Estimates from a network trained on simulations for real and hypothetical materials (not first-principles results).

## tetragonal ScTi2Mn2 (space group P4/mbm)
ML-r2SCAN results
DOS(EF): 0.86 per eV per atom

## monoclinic Mo2S3 (space group P21/m)
ML-r2SCAN results
imaginary part of the interband dielectric function at 0.5 eV: 16.7